Calculated results with some random noise added

We ran approximate HSE06 on the La_Al-V_Al pair [-3] in α-Al2O3 (remark: The lowest form has the vacancy as far from the guest as the definition allows, so they may repel, and be kept together only by the definition) and found that its hopping barrier for long-range diffusion (in all three dimensions) is 2.43 eV.

When Mg on Hf's site next to Sc on Hf's site in monoclinic HfO2 in P21/c is calculated with approximate HSE06, the transition level for 0/-1 relative to the VBM is 0.73 eV.